Estimated by a model fitted to DFT

W<sub>2</sub>C (111) with a Cu (111) overlayer / estimated r²SCAN+rVV10 / ideal work of separation 3.7 J m⁻²
LaYO<sub>3</sub> (100) with a BeS (110) overlayer / estimated r²SCAN+rVV10 / ideal work of separation 1.6 J m⁻²
DyNiSb (110) with a Mg<sub>2</sub>Ge (110) overlayer / estimated r²SCAN+rVV10 / ideal work of separation 1.8 J m⁻²
P4/mbm Nb3Si2(100) on R-3m Ba3As2O8(0001) / estimated r²SCAN+rVV10 (remark: this method failed a lab check: work of separation) / ideal work of separation 1 J m⁻²
BaMg<sub>2</sub>Sb<sub>2</sub> (10-11) with a ScGe<sub>2</sub> (001) overlayer / estimated r²SCAN+rVV10 (remark: this method failed a lab check: work of separation) / ideal work of separation 0.9 J m⁻²
TaSi<sub>2</sub> (0001) with an Au (111) overlayer / estimated r²SCAN+rVV10 / ideal work of separation 2.7 J m⁻²
Fm-3m Pt(111) on Pmmn TaNi3(001) / estimated r²SCAN+rVV10 / ideal work of separation 4.8 J m⁻²
In (101) coating on rutile-structured SnO<sub>2</sub> (110) / estimated r²SCAN+rVV10 (remark: this method failed a lab check: a work of adhesion's change between two substrates) / ideal work of separation 1.3 J m⁻²
SiO<sub>2</sub> (100) (P4<sub>1</sub>2<sub>1</sub>2) with a PdTe (10-10) overlayer / estimated r²SCAN+rVV10 (remark: this method failed a lab check: work of separation) / ideal work of separation 1.1 J m⁻²
Pt<sub>2</sub>Si<sub>3</sub> (0001) with a Nb<sub>3</sub>B<sub>2</sub> (111) overlayer / estimated r²SCAN+rVV10 / ideal work of separation 3.8 J m⁻²
Ti<sub>2</sub>GaC (10-10) with a Zr (10-11) overlayer / estimated r²SCAN+rVV10 / ideal work of separation 2.9 J m⁻²
FeBO<sub>3</sub> (0001) with a HfMo<sub>2</sub> (111) overlayer / estimated r²SCAN+rVV10 (remark: this method failed a lab check: work of separation) / ideal work of separation 3 J m⁻²
Pnma Ni2Si(100) on Fm-3m YH2(110) / estimated r²SCAN+rVV10 / ideal work of separation 2.7 J m⁻²
ThO<sub>2</sub> (111) with a Nb (111) overlayer / estimated r²SCAN+rVV10 (remark: this method failed a lab check: work of separation) / ideal work of separation 1.7 J m⁻²
YB<sub>2</sub> (11-20) with a HoS (100) overlayer / estimated r²SCAN+rVV10 / ideal work of separation 1.8 J m⁻²
P4/mmm TiAl(001) on P63/mmc Ti3SiC2(10-12) / estimated r²SCAN+rVV10 / ideal work of separation 4.2 J m⁻²
Lu<sub>2</sub>Si<sub>2</sub>O<sub>7</sub> (110) with a LuRh<sub>2</sub> (110) overlayer / estimated r²SCAN+rVV10 (remark: this method failed a lab check: work of separation) / ideal work of separation 1.4 J m⁻²
InAs (110) with a NdRhO<sub>3</sub> (100) overlayer / estimated r²SCAN+rVV10 / ideal work of separation 1.3 J m⁻²
W<sub>2</sub>C (010) with a SrPd<sub>5</sub> (0001) overlayer / estimated r²SCAN+rVV10 / ideal work of separation 4.5 J m⁻²
Fm-3m Cu(100) on P63/mmc Lu(0001) / estimated r²SCAN+rVV10 / ideal work of separation 3.4 J m⁻²
AgGaS<sub>2</sub> (110) with a NaScO<sub>2</sub> (10-14) overlayer / estimated r²SCAN+rVV10 / ideal work of separation 0.4 J m⁻²
Ta (110) with a Mg (0001) overlayer / estimated r²SCAN+rVV10 / ideal work of separation 2.8 J m⁻²
LiTl (100) with a CrB<sub>4</sub> (100) overlayer / estimated r²SCAN+rVV10 / ideal work of separation 2.8 J m⁻²
AlN (11-20) with a SrY<sub>2</sub>O<sub>4</sub> (101) overlayer / estimated r²SCAN+rVV10 / ideal work of separation 1.5 J m⁻²
LaMg (110) with a HfC (100) overlayer / estimated r²SCAN+rVV10 / ideal work of separation 2.2 J m⁻²
BaHCl (001) with a Pd<sub>3</sub>Sn (100) overlayer / estimated r²SCAN+rVV10 (remark: this method failed a lab check: work of separation) / ideal work of separation 0.8 J m⁻²
Sr (0001) with a MgPd (100) overlayer / estimated r²SCAN+rVV10 / ideal work of separation 2.4 J m⁻²
Fm-3m VN(100) on P-3m1 Ti2O(0001) / estimated r²SCAN+rVV10 / ideal work of separation 4.3 J m⁻²
Co<sub>2</sub>Si (001) with a Mo<sub>3</sub>Ge (100) overlayer / estimated r²SCAN+rVV10 / ideal work of separation 4.3 J m⁻²
Hf (0001) coating on molybdenum disilicide-structured MoSi<sub>2</sub> (001) / estimated r²SCAN+rVV10 (remark: this method has passed no lab check, and failed one on pairs that react) / ideal work of separation 4.3 J m⁻²
BaNiF<sub>6</sub> (11-20) with a NbAs<sub>2</sub> (20-1) overlayer / estimated r²SCAN+rVV10 (remark: this method failed a lab check: work of separation) / ideal work of separation 1.2 J m⁻²
P63/mmc Cd(0001) on Fm-3m NiSi2(111) / estimated r²SCAN+rVV10 / ideal work of separation 1.3 J m⁻²